Compound; Space group; Case; Theory; Migration barrier [eV]
La3GdO6; Cmce; La migration by the vacancy mechanism, charge: 3, path: the easiest; ML-HSE06 on a learned potential's paths; 1.89
Ga4GeC4; #186; gallium vacancy (Va_Ga) diffusion, ion charge: 3, path: the easiest; ML-r2SCAN on a learned potential's paths; 1.37
Zn4SeS3; #215; diffusion of interstitial sulfur, path: the easiest; ML-HSE06 on a learned potential's paths; 0.56
ReSrO3; #38; oxygen vacancy (Va_O) diffusion, ion charge: -2, path: the easiest; ML-HSE06 on a learned potential's paths; 1.31